ML-r2SCAN predicts that V2IrPt3 (Cmmm) has an elastic tensor component C33 of 405 GPa.

ML-r²SCAN+rVV10 gives La3TiSb2 (Ibam) a D_calc of 6.37 g/cm^3.

ML-r2SCAN gives K3GaSiPO3F7 (P-1) an isochoric specific heat capacity (298 K) of 0.728 J g⁻¹ K⁻¹.

ML-r2SCAN gives ordered NaScSi0.5Ge0.5O4 (P31m) a highest e31,f under substrate clamping of 0.47 C/m².